Surrogate-model predictions

{"formula": "I4/mcm Ta2Si(112) on Fddd InOF(100)", "xc": "ML-predicted r²SCAN+rVV10", "remark": "this method failed a lab check: work of separation", "work of separation [J/m²]": 3.3}